| Compound | Functional | Remark | Estimated Tauc band gap [eV] |
|---|---|---|---|
| amorphous Se0.75Sb0.21Ti0.04 | ML-r²SCAN with HSE06's shift | a learned potential made the glass; this method failed a lab check | 1.23 |
| amorphous Zr0.59Bi0.41O1.79 | ML-r²SCAN with HSE06's shift | a learned potential made the glass; this method failed a lab check | 3.71 |
| amorphous Ta0.76Ge0.21Al0.03Ox | ML-r²SCAN with HSE06's shift | a learned potential made the glass; this method failed a lab check | 4.81 |
| amorphous Hf0.54Si0.22W0.14Y0.1O2.09 | ML-r²SCAN with HSE06's shift | a learned potential made the glass; this method failed a lab check | 4.41 |